Estimates, from a fitted model

For each compound: ML-estimated highest phonon frequency [cm⁻¹]; ML-estimated volume per atom [Å^3]; ML-estimated formation enthalpy [eV per atom]; ML-estimated Debye characteristic temperature [K]; ML-estimated heat conductivity [W/(cm K)]
PtC2 (Pa-3) | 1220, 10.76, 0.38, 401, 0.54
SrTiCu3GeS7 | 442, 19.93, -1.0, 301, 0.0068
Pb2ZnTeO6 | 727, 13.02, -1.4, 287, 0.0156
KVWO6 | 1067, 14.83, -2.3, 318, 0.0198
Ca6Sm2Mg3Ge6O24 | 833, 13.43, -2.9, 437, 0.0195
HfCl6S4 | 551, 27.4, -1.0, 154, 0.0131
Rb2AuSe2Cl13 | 401, 28.2, -0.8, 142, 0.0058
Cd0.1Mn0.9Te (F-43m) | 200, 28.4, -0.52, 177, 0.0190